A fitted model's guesses for real and hypothetical materials (not first-principles results).

Within ML-r²SCAN, Hf<sub>2</sub>Si (dihafnium silicide) (P6<sub>3</sub>/mmc) is found to have a plasma frequency of 2.27 eV.

BeCo<sub>2</sub>Ti (Cm) was studied in ML-r²SCAN, where its plasma frequency equals 2.98 eV.

Zn<sub>3</sub>Zr<sub>24</sub>Te<sub>2</sub>S<sub>12</sub> (Cmcm) was studied in ML-r²SCAN, where its plasma frequency equals 2.04 eV.

Co<sub>4</sub>Ni<sub>4</sub>Sr<sub>3</sub> (Immm) was studied in ML-r²SCAN, where its plasma frequency equals 2.65 eV.

Pt<sub>2</sub>Ru<sub>2</sub>CuZr<sub>4</sub>Mg<sub>5</sub> (R3m) was studied in ML-r²SCAN, where its plasma frequency equals 3.00 eV.

Within ML-r²SCAN, GaAlMgYGe<sub>2</sub> (P4/m) is found to have a plasma frequency of 4.53 eV.

Within ML-r²SCAN, Hf<sub>2</sub>Ni (Fm-3m) is found to have a plasma energy in r2SCAN of 3.55 eV.

Pd<sub>4</sub>Y<sub>5</sub>Ge<sub>6</sub> (P-3m1) was studied in ML-r²SCAN, where its plasma frequency equals 2.59 eV.